- indium oxide (In3O2) [Cmme, no. 67], (001) facet: ML-GGA-PBEsol E_surf 0.40 J m⁻²